Machine-learning estimates, not calculations

Ag(111) on TiC(001) (rock salt structure) | ML-estimated r²SCAN+rVV10 (remark: this method has passed no lab check, and failed one on pairs that react) | ideal work of separation 1.6 J/m^2
Zr₅Al₃C(0001)/Y₅Ge₃(0001) stack | ML-estimated r²SCAN+rVV10 | ideal work of separation 3.6 J/m^2